These calculated values have been blurred a little, so none is exact

With approximate DFT-HSE06, we obtain for the Zn_Al-C_Al associate in sapphire (Al₂O₃) a pair binding energy (positive if bound) for C_Al[+2] + Zn_Al[0] -> (C_Al-Zn_Al)[+2] of 0.82 eV.
Calculations on migration of the Au interstitial in HfO₄Zr (space group Pc) (ordered ferroelectric, -1 charge state) with approximate DFT-HSE06 (remark: In r2SCAN a form with the displaced host atom further from the guest, or the host further rearranged, lies up to 0.1 eV below the lowest compact form) yield a migration barrier along [1 0 0] of 0.88 eV.
With approximate DFT-r2SCAN, we obtain for N migration by the vacancy mechanism in SiC (space group F-43m) (3C, on Si's site, paired with a vacancy of Si, charge -1, unpaired electrons: 2) a migration barrier for 3D diffusion of 6.05 eV.
With approximate DFT-HSE06, we obtain for the Si_Hf-Lu_Hf associate in m-HfO₂ (remark: some electrons of Lu_Hf–Si_Hf(-2) may be the host's own) a pair binding energy (positive if bound) for Lu_Hf[-1] + Si_Hf[-1] -> (Lu_Hf-Si_Hf)[-2] of 0.28 eV.